# Estimates from a network trained on simulations for possibly hypothetical materials

* LaSF(001)/monoclinic HfO₂(111̄) interface: ML-r2SCAN+rVV10 with HSE06 band edges VBO (LaSF − HfO₂) 1.17 eV
* SrF₃ (C2/c, #15): ML-r2SCAN+U ΔHf -3.13 eV atom⁻¹
* Ge/Si0.3125Ge0.6875 on Si0.25Ge0.75(110): ML-HSE06 with spin–orbit coupling (remark: this method failed a lab check) VBO (Ge − Si₀.₃₁₂₅Ge₀.₆₈₇₅) 0.31 eV
* beryllium bromide (BeBr₂) (R3m, #160): ML-HSE06 predicted band gap 5.77 eV